# Machine-learning estimates for materials that may not exist

Co (0001) on Ni2Si (210) | ML-r2SCAN+rVV10 (remark: this method failed a lab check) | interfacial cleavage energy 4.1 J m-2
Zn (0001) on MoO3 (100) | ML-r2SCAN+rVV10 (remark: this method failed a lab check) | interfacial cleavage energy 0.6 J m-2
Au (111) on Li2SiO3 (100) | ML-r2SCAN+rVV10 (remark: this method failed a lab check) | interfacial cleavage energy 0.5 J m-2
TiN (001) on baddeleyite-structured HfO2 (−111) | ML-r2SCAN+rVV10 (remark: this method failed a lab check) | interfacial cleavage energy 1.3 J m-2
Sb (0001) on LiTaO3 (10−10) | ML-r2SCAN+rVV10 (remark: this method failed a lab check) | interfacial cleavage energy 0.3 J m-2
Cu3Au (111) on AlN (10−10) | ML-r2SCAN+rVV10 (remark: this method failed a lab check) | interfacial cleavage energy 2.0 J m-2
Al3Sc (111) on Y2SiO5 (001) | ML-r2SCAN+rVV10 (remark: this method failed a lab check) | interfacial cleavage energy 1.1 J m-2
Cd(0001) on ZrO2(210) (polar orthorhombic hafnia structure) | ML-r2SCAN+rVV10 (remark: this method failed a lab check) | interfacial cleavage energy 0.7 J m-2
W (110) on O-terminated PtCoO2 (0001) | ML-r2SCAN+rVV10 (remark: this method failed a lab check) | interfacial cleavage energy 4.5 J m-2
Co (0001) on RuO2 (100) | ML-r2SCAN+rVV10 (remark: this method failed a lab check) | interfacial cleavage energy 2.7 J m-2
Pt (111) on Li2O (111) | ML-r2SCAN+rVV10 (remark: this method failed a lab check) | interfacial cleavage energy 0.8 J m-2
TiAl (101) on TiN (001) | ML-r2SCAN+rVV10 (remark: this method failed a lab check) | interfacial cleavage energy 2.2 J m-2